compound  functional  remark  formation energy [eV/atom]
melt-quenched amorphous Y0.54Si0.22Al0.14Sc0.1O1.61  ML-r2SCAN  a learned potential made the glass  -3.47
amorphous Y62As30La8 oxide  ML-r2SCAN  a learned potential made the glass  -3.19
melt-quenched amorphous Ge0.37Te0.17S0.46  ML-r2SCAN+D3  a learned potential made the glass  -0.16
melt-quenched amorphous Ga0.11Ge0.16Sb0.2Te0.42Se0.11  ML-r2SCAN+D3  a learned potential made the glass  -0.09